Properties predicted by machine learning

crystal; space group; system; theory; isotopically pure κph [W/(m·K)]
Zn₂Be₃Te₅; C2, monoclinic; at 300 kelvin; ML-r²SCAN; 17.5
SbTe; P1̄, triclinic; at 300 kelvin; ML-r2SCAN+rVV10; 0.99